Estimates, from a fitted model

# ML-estimated average atomic volume [Å^3]; ML-estimated Debye temperature [K]; ML-estimated formation enthalpy per atom [eV/atom]; ML-estimated Young's modulus [GPa]
Li6PdC4O4 11.09 440 -1.25 67
La₂Ge₂S₂O₁₃ 12.52 460 -2.41 130
Sr₂FeO₂Ni₂Ge₂ [I4/mmm, No. 139] 15.90 290 -1.28 120
Na₀.₆Cs₀.₄O₁.₈₇ 17.85 220 -0.96 26
RbCl₀.₂₅Br₀.₇₅O₃ 18.07 210 -0.80 28
NiC₂Se₂O₆F₆ 13.44 280 -1.42 37
NbW₂I₆ 32.6 120 -0.32 28
EuSiMn 21.7 280 -0.52 90
Y2Ga3Cu 19.89 350 -0.64 140
KB0.3H3C6N1.7O4 11.76 280 -0.58 20
YbAg₂Sn₂ [I4/mmm, No. 139] 23.5 170 -0.35 49
Cs₅CeCl₈O₆ 28.4 140 -1.80 17
TeIF₇ 17.83 160 -1.77 18
HgH₄C₇Se₃I₂ 18.89 150 0.20 14
K₅Rb₂NaS₄O₁₂ 17.06 300 -1.94 39
Rb₂Al₂Ga₃ 27.6 240 -0.21 47
Li₆CoBr₈ 21.9 220 -1.56 31
Cs₂RbFeF₆ 19.51 230 -2.91 37
Nb₃Ga₀.₈In₀.₂ 17.51 280 -0.17 140
LiAg₂P₃H₂S₁₀ 20.4 210 -0.38 24
KBa₂GdH₃N₂O₇ 13.89 280 -1.76 50
GdSbH₅CO₇ [P1̄, No. 2] 10.82 320 -1.64 49
SrLiAs₀.₂P₀.₈ 22.3 370 -1.11 80
CsBeVO₄ 16.08 340 -2.65 64
Cu₂CoGe₂O₇ 10.90 430 -1.48 130
DyBi₂ 29.1 160 -0.68 63
TeSeClF₃ 21.3 160 -1.43 20
Gd₂BSe 21.6 270 -1.22 100
CaZn₃S₆ 20.6 310 -1.03 68
Sr₂GeO₄ 15.02 400 -2.86 110
RbTi₃MnO₈ [Pnma, No. 62] 13.12 460 -2.95 130
MnBH₄ClO₆ 10.35 380 -1.40 45